Rough figures, taken from calculations and perturbed at random.

Approximate HSE06 binding energy (positive if they attract) (Al_In(0) + Ga_In(0) → Al_In–Ga_In(0)) for Al replacing In complexed with Ga replacing In in bixbyite In₂O₃ (No. 206): about -0.2 eV.
We consider H solute in Ir at 550 K, for which the approximate r2SCAN free energy of segregation to grain boundaries is about -0.8 eV.
What does approximate r2SCAN give for the unrelaxed work of separation of a Ti₃Be/Al₂O₃ gate stack (remark: a learned potential made the glass)? about 3.9 J/m².
Here the shift of the electron barrier for the P_Si defect coordinated to 3 Ge and 1 Si at site 1 in plane 1 of Si₀.₅Ge₀.₅/a-Ti₀.₅₀(Si,Ge)0.50 junction sample 15 is given by approximate r²SCAN (Ansatz, unrelaxed) as about -0.5 eV.
The approximate r2SCAN migration barrier (within the (0 0 1) plane) for Ag migration by the vacancy mechanism in Co (P63/mmc, hcp, on Co's site, paired with a vacancy of Co) is 0.67 eV.
For Fm-3m HfO2(110) on F-43m ScNiBi(110), the conduction offset (film less substrate) expected from approximate r²SCAN+rVV10 with HSE06 band edges is 0.23 eV.
Note on Mg replacing Si complexed with Mg replacing Si in 4H-SiC (remark: Mg_Si–Mg_Si can rearrange into a lower defect): transition level above valence band (-1/-2) with approximate r2SCAN is 0.80 eV.
Method: approximate r2SCAN; property: segregation energy (from the interior of Ge); structure: substitutional Bi on Ge or Si sites at the Ge/Si₀.₂₅Ge₀.₇₅(001) interface (sheet concentration of 0.79×10¹⁴ atoms/cm²) (remark: the alloy is an ordered stand-in); value: -0.06 eV.
For a largely disordered Pb₃Ru/HfSiO₄ gate stack, with 2 interfacial O atoms per nm² (remark: a learned potential made the glass), the approximate r2SCAN unrelaxed work of separation is 0.35 J/m².
The predicted hole barrier from the first layer into the second for the junction between ZnₓMg₁₋ₓSe (x = 0.5625) and HgₓMg₁₋ₓS (x = 0.1875), pseudomorphic on GaAs(001), using approximate HSE06 + SOC, is about 0.90 eV.
We report the approximate r²SCAN+rVV10 work of separation for tetragonal Ba₄As₂O(001) on triclinic Nb₂Se₉(001) as 0.50 J/m².
In the approximate r2SCAN description of Pb in Cu at 700 K, the segregation energy at the deepest site is -1.2 eV.
If you need the partition energy (inside AlN less inside GaN) for tin substituted for aluminum or gallium at the interface between AlN and the GaN(0001) substrate (sheet concentration of 2.85×10¹⁴ atoms/cm²), approximate HSE06 gives 0.44 eV.
The approximate HSE06 binding energy (positive if they attract) (between neutral defects) for N replacing O complexed with H at an interstitial site in rutile GeO₂ (No. 136) is 3.51 eV.
If approximate r2SCAN is used for F replacing O complexed with Nb replacing Zr in baddeleyite (ZrO₂), the resulting lowest energy found relative to the nearest pair (charge +2, 4.57 Å apart) is about 0.01 eV.
[approximate HSE06] The segregation energy (from the interior of In0.5Al0.5As) for manganese substituted for aluminum or indium at the interface between In₀.₅Al₀.₅As and the InP(001) substrate (sheet concentration of 1.43×10¹⁴ atoms/cm²) is about 0.1 eV.
The approximate r2SCAN metastable transition level above valence band (-1/-2) for H at an interstitial site complexed with a native N interstitial in AlN is about 2.52 eV.
Property: migration barrier (along [0 0 1]); system: diffusion of interstitial Cl in rutile GeO₂ (No. 136, q = -1) (remark: In r2SCAN a form with the displaced host atom further from the guest, or the host further rearranged, lies up to 0.3 eV below the lowest compact form); approximate r2SCAN value: 0.09 eV.
